| crystal | symmetry | method | mean electron effective mass [m_e] |
|---|---|---|---|
| BaPt(NO₂)₄·H₂O | P2₁/c | ML-r²SCAN | 7 |
| PaICl3 | C2/m | ML-r2SCAN+rVV10 | 13 |
| CaCu2F11 | Cc | ML-r²SCAN | 7 |
| C4H12F4FeP | P63mc | ML-r2SCAN+rVV10 | 29 |
| Li₅TaO₅ | C2/m | ML-r2SCAN+U | 1.0 |
| Cs₃Ca₂Br₃Cl₄ | Immm | ML-r2SCAN+rVV10 | 0.4 |
| K2ZnGe2O6 | C2221 | ML-r²SCAN | 0.4 |
| CdHgS₂ | Pm | ML-r²SCAN | 0.11 |
| Si₃C₃S₉NO₁₈ | Pca2₁ | ML-r2SCAN+rVV10 | 28 |
| Cu₁₄ZnDyO₁₆ | P2₁/m | ML-r2SCAN+U | 3 |
| Cu₄HfTe₄ | P4̄3m | ML-r²SCAN | 0.9 |
| Ca₃Ge₂Lu₆O₁₆ | P1 | ML-r²SCAN | 0.5 |
| Sr₂YInSe₅ | Cmc2₁ | ML-r2SCAN+rVV10 | 0.28 |
| Na₆BiS₃F₃ | Pm3̄m | ML-r²SCAN | 0.7 |
| Ag₃HgVO₄ | P3̄m1 | ML-r²SCAN | 0.6 |
| Cs2NaCrCl6 | Fm-3m | ML-r2SCAN+U+rVV10 | 2.1 |
| Y₆TeO₁₂ | R3̄ | ML-r²SCAN | 0.9 |
| C₃₀H₁₈N₄O₆ | P1 | ML-r2SCAN+rVV10 | 6 |
| MgHf₂O₆ | P4₂/mnm | ML-r²SCAN | 4 |
| C₁₂H₈N₂O₄S₂ | C2/c | ML-r2SCAN+rVV10 | 5 |
| Cs2Sc2PaGaS8 | C2/m | ML-r2SCAN+rVV10 | 4 |
| Cu₂ZnSnO₄ | C2/c | ML-r2SCAN+rVV10 | 0.4 |
| Mg₆NiSrO₈ | Pmmm | ML-r2SCAN+U | 4 |
| K2TiO2Se | Cmcm | ML-r2SCAN+rVV10 | 1.4 |